Surrogate-model predictions for materials that may not exist (not simulated directly).

CsCeCdCl7 (space group P42/mmc)
functional: ML-r²SCAN+U
largest atomic magnetic moment: 0.82 μB

Ag2Ni3Mn3FePd(AsO4)2(TiO4)4 (space group No. 5)
functional: ML-r2SCAN meta-GGA
largest atomic magnetic moment: 3.86 μB